Machine-learning estimates, not calculations

Al on Zr's site next to Ta on Zr's site in HfZrO4 (space group Pc) (an ordered alloy) was studied in ML-estimated HSE06 (remark: shallow levels aren't counted), where its E(+2/+1) - E_VBM equals 0.42 eV.

Within ML-HSE06, the Lu-Ni pair (Lu_Hf–Ni_i) in baddeleyite-type hafnium oxide is found to have a pair binding energy (Lu_Hf^-1 + Ni_i^+3 → (Lu_Hf–Ni_i)^+2, > 0 is attractive) of 0.94 eV.

Within ML-predicted HSE06, a pair made of antisite Ga on the As sublattice and vanadium in an interstitial position in ZB gallium arsenide is found to have a pair binding energy (Fermi energy at the conduction band edge, > 0 is attractive) of 1.1 eV.

Within estimated HSE06, the Sn-K pair (Sn_Si–K_i) in α-quartz silica is found to have a pair binding energy (Fermi energy at mid-gap, > 0 is attractive) of 0.22 eV.

Within estimated HSE06, the Re-Fe pair (Re_W–Fe_i) in 2H-tungsten diselenide is found to have a pair binding energy (Re_W^+1 + Fe_i^+2 → (Re_W–Fe_i)^+3, > 0 is attractive) of -0.8 eV.

Within surrogate HSE06, the Fe-vacancy pair (Fe_Ti–Vac_Sr) in tetragonal strontium titanate (space group I4/mcm) is found to have a pair binding energy (Fe_Ti^0 + Vac_Sr^-2 → (Fe_Ti–Vac_Sr)^-2, > 0 is attractive) of -0.04 eV.

The B-Cr pair (B_La–Cr_i) in hexagonal lanthanum oxide was studied in ML-estimated HSE06, where its pair binding energy (B_La^-2 + Cr_i^-1 → (B_La–Cr_i)^-3, > 0 is attractive) equals 1.71 eV.

Within ML-estimated HSE06, a pair made of a substitutional vanadium atom and Ni in an interstitial position in diamond-cubic germanium is found to have a pair binding energy (vanadium_Ge^-1 + Ni_i^0 → (vanadium_Ge–Ni_i)^-1, > 0 is attractive) of 0.32 eV.

Within estimated HSE06, the P-Li pair (P_C–Li_i) in diamond (carbon) (remark: shallow levels aren't counted) is found to have an E(+2/0) - E_VBM of 2.85 eV.

Within ML-HSE06, the S-Y pair (S_O–Y_Zr) in monoclinic zirconia is found to have a pair binding energy (S_O^+2 + Y_Zr^-1 → (S_O–Y_Zr)^+1, > 0 is attractive) of 0.62 eV.

The C-Li pair (C_In–Li_In) in cubic indium oxide was studied in estimated HSE06 (remark: shallow levels aren't counted), where its E(+2/+1) - E_VBM equals 0.51 eV.

Within surrogate HSE06, the vacancy-Na pair (Vac_C–Na_i) in 4H-silicon carbide is found to have a pair binding energy (Vac_C^+2 + Na_i^+1 → (Vac_C–Na_i)^+3, > 0 is attractive) of -0.33 eV.

P diffusing interstitially in wurtzite beryllium oxide (3+ charge state) was studied in ML-predicted HSE06, where its migration barrier equals 2.32 eV.

The Be-Li pair (Be_i–Li_i) in β-gallium oxide was studied in estimated HSE06, where its pair binding energy (neutral pair from neutral constituents, > 0 is attractive) equals 0.31 eV.

Within estimated HSE06, the Na-Cu pair (Na_B–Cu_i) in h-boron nitride (space group P6_3/mmc) is found to have a pair binding energy (Na_B^-1 + Cu_i^+1 → (Na_B–Cu_i)^0, > 0 is attractive) of 3.23 eV.

Li on Cd's site next to interstitial Na in zinc-blende CdTe (space group F-43m) was studied in ML-predicted HSE06, where its pair binding energy (Li_Cd^-1 + Na_i^+1 → (Li_Cd–Na_i)^0, > 0 is attractive) equals 0.44 eV.

Within ML-HSE06, the Y-vacancy pair (Y_Ga–Vac_Ga) in wurtzite gallium nitride is found to have a pair binding energy (Y_Ga^0 + Vac_Ga^-2 → (Y_Ga–Vac_Ga)^-2, > 0 is attractive) of 0.55 eV.

Within estimated HSE06, As on Cu's site next to interstitial Be in Cu2O (space group Pn-3m) is found to have a pair binding energy (As_Cu^0 + Be_i^+1 → (As_Cu–Be_i)^+1, > 0 is attractive) of 0.56 eV.

Within ML-predicted r²SCAN, Hf diffusing interstitially in zincblende gallium phosphide (neutral charge state) is found to have a migration barrier of 1.73 eV.

The Ga-Sr pair (Ga_Ge–Sr_Ge) in rutile germanium dioxide was studied in ML-estimated HSE06, where its pair binding energy (Ga_Ge^-1 + Sr_Ge^+1 → (Ga_Ge–Sr_Ge)^0, > 0 is attractive) equals 0.82 eV.

Within estimated HSE06, Fe on Al's site next to In on Al's site in α-Al2O3 (space group R-3c) (remark: shallow levels aren't counted) is found to have an E(0/−1) - E_VBM of 4.22 eV.

Within ML-estimated HSE06, the Sc-Cl pair (Sc_Si–Cl_i) in diamond cubic silicon is found to have a pair binding energy (Sc_Si^-1 + Cl_i^+1 → (Sc_Si–Cl_i)^0, > 0 is attractive) of 1.12 eV.

Within ML-HSE06, the Mg-Ta pair (Mg_Si–Ta_Si) in beta-silicon nitride is found to have a pair binding energy (Mg_Si^0 + Ta_Si^+1 → (Mg_Si–Ta_Si)^+1, > 0 is attractive) of 0.69 eV.

Zr on Zn's site next to interstitial H in wurtzite ZnO (space group P63mc) was studied in ML-predicted HSE06, where its pair binding energy (Zr_Zn^+2 + H_i^+1 → (Zr_Zn–H_i)^+3, > 0 is attractive) equals -0.9 eV.

The Cd-Mn pair (Cd_Zn–Mn_i) in ZnTe (zinc telluride) (space group F-43m) was studied in estimated HSE06, where its pair binding energy (Cd_Zn^0 + Mn_i^-1 → (Cd_Zn–Mn_i)^-1, > 0 is attractive) equals 0.12 eV.

Within estimated HSE06, the Ti-Co pair (Ti_Al–Co_i) in 2H-aluminum nitride is found to have a pair binding energy (neutral pair from neutral constituents, > 0 is attractive) of 1.15 eV.

The Cd-La pair (Cd_La–La_i) in rhombohedral lanthanum aluminate (space group R-3c) was studied in ML-HSE06, where its pair binding energy (Cd_La^-1 + La_i^+3 → (Cd_La–La_i)^+2, > 0 is attractive) equals 1.51 eV.

W diffusing interstitially in rutile titanium dioxide (2+ charge state) was studied in surrogate r²SCAN, where its migration barrier equals 1.9 eV.

Zr diffusing interstitially in zincblende aluminum arsenide (2+ charge state) was studied in ML-r²SCAN, where its migration barrier equals 1.85 eV.

Ga on In's site next to In on P's site in zinc-blende InP (space group F-43m) was studied in ML-predicted HSE06 (remark: shallow levels aren't counted), where its E(+2/+1) - E_VBM equals 0.19 eV.

Ba on Sn's site next to interstitial Na in alpha-SnO (space group P4/nmm) was studied in surrogate HSE06, where its pair binding energy (Ba_Sn^0 + Na_i^+1 → (Ba_Sn–Na_i)^+1, > 0 is attractive) equals 0.04 eV.

Within ML-predicted HSE06, the Nb-Li pair (Nb_Sn–Li_i) in rutile tin dioxide (space group P4_2/mnm) is found to have a pair binding energy (neutral pair from neutral constituents, > 0 is attractive) of -0.27 eV.